Properties predicted by machine learning for real and hypothetical materials (not calculations):

ML-r²SCAN+rVV10 run on amorphous Bi55La45 oxynitride with 25% N (remark: a learned potential made the glass) finished: formation energy E_f = -2.03 eV atom⁻¹
ML-r²SCAN+rVV10 run on amorphous Ba73Sb27 oxide (remark: a learned potential made the glass) finished: formation energy E_f = -2.61 eV atom⁻¹
ML-r²SCAN+rVV10 run on melt-quenched amorphous AlSiOxNy (Al:Si = 72:28, O:N = 83:17) (remark: a learned potential made the glass) finished: formation energy E_f = -2.78 eV atom⁻¹
ML-r²SCAN+rVV10 run on melt-quenched amorphous SiAlYOxNy (Si:Al:Y = 58:33:9, O:N = 34:66) (remark: a learned potential made the glass) finished: formation energy E_f = -1.84 eV atom⁻¹
ML-r²SCAN+rVV10 run on melt-quenched amorphous Zn0.57Ge0.3Mg0.06Ga0.07O1.335 (remark: a learned potential made the glass) finished: formation energy E_f = -1.75 eV atom⁻¹
ML-r²SCAN+rVV10 run on melt-quenched amorphous La0.58Hf0.29Pb0.07Te0.06O1.64 (remark: a learned potential made the glass) finished: formation energy E_f = -3.44 eV atom⁻¹
ML-r²SCAN+rVV10 run on melt-quenched amorphous Zr0.69Y0.23Al0.08O1.845 (remark: a learned potential made the glass) finished: formation energy E_f = -3.69 eV atom⁻¹
ML-r²SCAN+rVV10 run on melt-quenched amorphous Te0.71Zn0.18Zr0.11O1.82 (remark: a learned potential made the glass) finished: formation energy E_f = -1.46 eV atom⁻¹
ML-r²SCAN+rVV10 run on amorphous Si69Al31 oxynitride with 9% N (remark: a learned potential made the glass) finished: formation energy E_f = -2.81 eV atom⁻¹
ML-r²SCAN+rVV10 run on melt-quenched amorphous Hf0.62Si0.14Zr0.12Nb0.12O2.06 (remark: a learned potential made the glass) finished: formation energy E_f = -3.48 eV atom⁻¹
ML-r²SCAN+rVV10 run on amorphous Si70Co30 oxide (remark: a learned potential made the glass) finished: formation energy E_f = -2.70 eV atom⁻¹
ML-r²SCAN+rVV10 run on melt-quenched amorphous Si0.44Zn0.4Sn0.16O1.6 (remark: a learned potential made the glass) finished: formation energy E_f = -2.29 eV atom⁻¹